Estimates, from a fitted model

Columns: ML-estimated bandgap [electronvolts]; ML-estimated Debye temperature [K]; ML-estimated point of fusion [K]; ML-estimated formation enthalpy [eV/atom]; ML-estimated thermal conductivity [W m⁻¹ K⁻¹]
gallium copper sulfide (Ga<sub>1.6</sub>Cu<sub>0.45</sub>S<sub>2.55</sub>): 2.50, 326, 1398, -0.87, 3.29
monoclinic Li<sub>2</sub>NiSiS<sub>4</sub> [#7]: 1.98, 354, 1263, -1.04, 2.75
chromium thallium oxide (CrTlO<sub>2</sub>): 1.50, 320, 1579, -1.70, 4.63
BrHgSeZn: 2.27, 136, 806, -0.63, 0.71
molybdenum silver lead oxide (MoAg<sub>0.03</sub>Pb<sub>1.97</sub>O<sub>5</sub>): 4.04, 195, 1189, -1.65, 1.16
thulium neodymium sulfide (TmNdS<sub>3</sub>): 2.26, 283, 1878, -2.35, 1.40
Sr<sub>3</sub>Ag<sub>2</sub>(SnTe<sub>4</sub>)<sub>2</sub>: 0.81, 164, 1079, -0.87, 0.498
TmCdSiN<sub>3</sub>: 3.04, 442, 1863, -1.14, 5.3
samarium silver sulfide (Sm<sub>5</sub>AgS<sub>8</sub>): 2.21, 275, 1777, -2.07, 1.24
iridium niobium selenide (Ir<sub>0.67</sub>Nb<sub>0.2</sub>Se<sub>1.8</sub>): 0.71, 273, 1615, -0.56, 3.31
PbTe<sub>0.74</sub>Se<sub>0.26</sub>: 0.26, 167, 1199, -0.39, 1.46
Y<sub>4</sub>InSbS<sub>9</sub>: 1.96, 292, 1462, -1.72, 0.84
Bi<sub>2</sub>Cl<sub>3</sub>I<sub>6</sub>Rb<sub>3</sub>: 2.03, 122, 796, -1.15, 0.236
Ga2Pb2O7: 2.30, 374, 1421, -1.47, 4.33
strontium gadolinium cobalt selenide (SrGd<sub>2</sub>CoSe<sub>5</sub>): 1.07, 221, 1555, -1.72, 0.91
cesium silver aluminum chloride (Cs<sub>2</sub>AgAlCl<sub>6</sub>): 5.04, 154, 644, -1.90, 0.410
SrTaNS<sub>2</sub>: 1.41, 316, 1750, -1.60, 2.30
lithium titanium silver telluride (LiTiAg<sub>3</sub>Te<sub>4</sub>): 1.36, 146, 969, -0.48, 0.76
Sr<sub>3</sub>GaTe<sub>4</sub>Cl: 1.88, 185, 1337, -1.62, 0.66
double perovskite strontium gadolinium tantalate: 4.64, 412, 2599, -3.46, 2.42
cadmium manganese telluride (Cd<sub>0.22</sub>Mn<sub>0.78</sub>Te): 1.91, 156, 1233, -0.51, 2.13
NaGaSi<sub>3</sub>Se<sub>8</sub>: 2.83, 207, 945, -0.72, 0.86
monoclinic Lu<sub>2</sub>S<sub>5</sub>Si [#15]: 2.85, 279, 1663, -1.74, 1.99
sodium barium vanadium oxide (Na<sub>2</sub>BaV<sub>4</sub>O<sub>12</sub>): 2.75, 337, 1050, -2.55, 1.69
H<sub>2</sub>Ge<sub>4</sub>O<sub>9</sub>: 4.94, 505, 1078, -1.77, 6.1
BaSnAg<sub>2</sub>SSe<sub>3</sub>: 1.51, 165, 1123, -0.84, 0.442
Cs2NiAgC5S5N5 [Pmn21]: 3.08, 175, 639, -0.08, 1.24
Nd<sub>4</sub>Se<sub>3</sub>As<sub>1.96</sub>Sb<sub>0.04</sub>: 0.99, 252, 2021, -1.95, 1.75
HfCdSb<sub>4</sub>Se<sub>7</sub>S<sub>2</sub>: 1.05, 196, 1015, -0.56, 0.60
ZnNaB5O9: 4.65, 508, 1089, -2.55, 3.87
Si<sub>0.026</sub>Ge<sub>0.966</sub>Sb<sub>0.0026</sub>Sn<sub>0.0054</sub>: 0.70, 355, 946, -0.01, 11.1
NaSmTe2: 2.01, 188, 1525, -1.51, 1.60